## amorphous Lu51N49 oxide
ML-r²SCAN with HSE06's shift results
remark: a learned potential made the glass; this method failed a lab check
RI at 633 nm: 1.91